# Learned estimates of DFT results for known or invented materials

We ran ML-HSE06 with spin–orbit coupling on the aluminum phosphide/Al0.8125Ga0.1875Sb heterojunction grown on GaAs(001) and found that its estimated bandgap of Al0.8125Ga0.1875Sb is 0.71 eV. When the Al0.125Ga0.875Sb/In0.1875Ga0.8125Sb heterojunction grown on InP(001) is calculated with ML-HSE06 with spin–orbit coupling, the estimated bandgap of In0.1875Ga0.8125Sb is 0.461 eV.